# Values estimated by a neural network for possibly hypothetical materials

At the ML-r2SCAN+rVV10 with HSE06 band edges level, the Sb(01-12)/ML h-BN junction (remark: this method failed a lab check) shows a Schottky barrier height for electrons of 3.00 eV.

At the ML-r2SCAN level, a ZrNi/CdSe(000-1) Schottky contact shows an interface energy per unit area of -0.46 J m⁻².

According to ML-r2SCAN+rVV10, the (11-20) facet of Sb$_{6}$O (P-31m, #162) has a work function φ of 4.37 eV.

At the ML-r2SCAN level, the (01-15) surface of Hf3N4 (R-3m) (from the bulk band edges) shows an ionization potential (IP) of 4.51 eV.

At the ML-r2SCAN+rVV10 level, Pd$_{2}$Mn$_{3}$Si$_{4}$ (I4/mmm, #139) shows a shear modulus μ of 73 GPa.

According to ML-r2SCAN, the (011) facet of InGaCdP$_{2}$S (Imm2, #44) has a surface energy γ of 0.72 J m⁻².

According to ML-r2SCAN, the (11-20) facet of Sc (P6/mmm, #191) has a work function φ of 3.24 eV.

At the ML-r2SCAN with HSE06 band edges level, TiGa3 on Si(001), with segregated Pd (remark: this method failed a lab check) shows a Schottky barrier height for electrons of 0.47 eV.

According to ML-r2SCAN, a Nb$_{5}$Si$_{3}$/GaSb(100) Schottky contact has an interface energy per unit area of 1.23 J m⁻².

According to ML-HSE06, Cs7Na3NdAg7Br20 (P-1) has an ion-clamped dielectric constant of 3.24.

According to ML-r2SCAN, a dilute Ir solute in Zr (P6/mmm) has a heat of solution with respect to the pure elemental solute of -0.76 eV.

According to ML-HSE06, the (101) facet of CuYSeF (P4/nmm, #129) (from the bulk band edges) has an ionization potential (IP) of 4.33 eV.

According to ML-r2SCAN, ScGeF$_{5}$ (Immm, #71) has an electron effective mass of 1.31 mₑ.

At the ML-HSE06 level, RbSrMgBr5 (C2/c) shows an estimated E$_{gap}$ of 5.34 eV.

At the ML-r2SCAN level, Zr4Zn2Ca (P4/mmm) shows a shear modulus μ of 36.9 GPa.

According to ML-r2SCAN, a LaIr$_{2}$/ZnTe(001) Schottky contact has an interface energy per unit area of 0.06 J m⁻².